Estimated by a model fitted to DFT

crystal; symmetry; system; functional; remark; result
monoclinic ZrO2; -; Sb in place of one Zr atom next to Se replacing an O atom; ML-HSE06; shallow levels aren't counted; CBM-referenced depth of ε(+1/-1) 1.61 eV
α-quartz SiO2; -; complex of Re replacing a Si atom and substitutional Sb on the Si sublattice; ML-estimated HSE06; -; binding energy (positive if they attract) (Re_Si(+2) + Sb_Si(+1) → Re_Si–Sb_Si(+3)) -1.53 eV
SiGe, ordered as zinc blende (the real alloy is random); -; one S atom in place of a host Si atom next to H occupying one Ge site; surrogate HSE06; -; equilibrium binding energy at the conduction band's bottom 1.23 eV
diamond; -; Hf substituting for C with Ga at a site normally held by C as its nearest neighbour; surrogate HSE06; -; energy gain upon Ga_C(0) + Hf_C(0) → Ga_C–Hf_C(0) 1.56 eV
baddeleyite-type HfO2; -; barium on the hafnium site beside boron on the hafnium site; ML-HSE06; -; binding energy (positive if they attract) (B_Hf(-1) + Ba_Hf(0) → B_Hf–Ba_Hf(-1)) 2.43 eV
orthorhombic Si2N2O; -; interstitial Fe atom adjacent to the Li interstitial; ML-HSE06; -; charge-conserving binding energy for Fe_i(0) + Li_i(-1) → Fe_i–Li_i(-1) 1 eV
diamond cubic Si; Fd-3m; complex of oxygen replacing a silicon atom and a tin atom occupying a silicon site; ML-estimated HSE06; -; binding energy of the neutral pair 0.79 eV
4H-SiC; -; +2 state of the Co_Si–V_Si complex; surrogate r2SCAN; -; migration barrier 4.86 eV
bulk 2H-WS2; -; Cl_S-Li_i pair; surrogate HSE06; shallow levels aren't counted; +1/0 level relative to the VBM 1.38 eV
Hf0.5Zr0.5O2 in hafnia's polar orthorhombic form, with Hf and Zr in alternate (001) planes; -; 1NN complex of O on the Zr sublattice with Ba on the Zr sublattice; estimated HSE06; shallow levels aren't counted; -2/-3 level relative to the VBM 3.47 eV
rock-salt MgO; -; one Ga atom in place of a host Mg atom directly beside a single Sc atom replacing Mg; ML-predicted HSE06; shallow levels aren't counted; location of ε(+2/0) above the valence band edge 5.14 eV
α-Al2O3; -; Ba on Al's site next to Ta on Al's site; estimated HSE06; -; binding energy (positive if they attract) (Fermi level at mid-gap) 1.37 eV
beta-Ga2O3; -; C on O's site next to N on O's site; ML-estimated HSE06; shallow levels aren't counted; energy of the +4/+3 transition below the conduction band bottom 3.23 eV
GaP; -; Br in interstitial configuration, q = +1, zinc-blende; ML-HSE06; -; kinetic barrier to long-range diffusion 1.28 eV
wurtzite GaN; -; S on N's site next to interstitial O; ML-HSE06; -; association energy for S_N(+1) + O_i(-2) → S_N–O_i(-1) 1.19 eV
litharge-type SnO; -; sulfur on the oxygen site beside indium on the tin site; surrogate HSE06; -; binding energy (positive if they attract) (In_Sn(-1) + S_O(0) → In_Sn–S_O(-1)) 0.01 eV
wurtzite AlN; P63mc; C at an interstitial site in the first coordination shell of an empty Al lattice site; ML-estimated HSE06; -; stabilization energy of the pair in v_Al(-2) + C_i(+1) → v_Al–C_i(-1) 5.17 eV
2H-WSe2; P63/mmc; complex of a single Nb atom replacing W and an extra Cr atom between lattice sites at nearest-neighbour separation; ML-HSE06; -; binding energy (positive if they attract) (between neutral defects) 1.87 eV
InGaZnO4; P2/m; substitutional Sn on the Ga site adjacent to a single Mg atom replacing Ga, an ordered alloy; ML-estimated HSE06; -; binding energy at E_F = the conduction band's bottom 0.45 eV
fluorite-type CoSi2; -; vacancy-mediated Ta_Si (V_Si partner); surrogate r2SCAN; -; diffusion barrier 2.16 eV
fluorite CaF2; -; interstitial H next to interstitial N; ML-HSE06; -; binding energy for H_i(+1) + N_i(0) → H_i–N_i(+1) 0.58 eV
rutile SnO2; P42/mnm; N substituting for O paired with a Sr atom occupying a Sn site; surrogate HSE06; -; binding energy evaluated at the conduction band's bottom -0.48 eV
wurtzite ZnO; -; In on Zn's site next to Sc on Zn's site; surrogate HSE06; -; charge-neutral pair binding energy -0.45 eV
cubic BN; -; complex of Fe on the B site and a Sr_B substitution; ML-HSE06; shallow levels aren't counted; 0/-1 level, VBM-referenced 2.18 eV
bixbyite Y2O3; -; Fe on Y's site next to a vacancy of O; estimated HSE06; shallow levels aren't counted; (+1/0) level measured from the valence band maximum 3.37 eV
cubic Sc2O3; Ia-3; nearest-neighbor pair of titanium substituting for scandium and a carbon atom occupying a scandium site; ML-HSE06; -; energy released by the reaction C_Sc(+1) + Ti_Sc(0) → C_Sc–Ti_Sc(+1) 0.59 eV
germanium; -; complex of the C_i defect and the O interstitial at nearest-neighbour separation; ML-predicted HSE06; -; pair binding energy (C_i(0) + O_i(0) → C_i–O_i(0)) 1.26 eV
BeO; P63mc; substitutional Fe on the Be sublattice diffusing with a Be vacancy [-1], wurtzite; estimated HSE06; -; migration enthalpy 2.3 eV
zinc-blende GaAs; -; P on the As sublattice as a nearest neighbour of substitutional As on the Ga site; ML-HSE06; -; complex binding energy, As_Ga(+2) + P_As(0) → As_Ga–P_As(+2) -0.12 eV
orthorhombic YF3; -; Ni in interstitial configuration, q = +3; surrogate r2SCAN; -; long-range migration barrier 1.95 eV
2H-MoS2; P63/mmc; substitutional O on the S site as a nearest neighbour of the Si_S substitutional defect; surrogate HSE06; -; binding energy of the pair in charge state -1 0.12 eV
bixbyite In2O3; -; carbon substituting for oxygen paired with a Na_In substitution; surrogate HSE06; -; neutral-state association energy 6.48 eV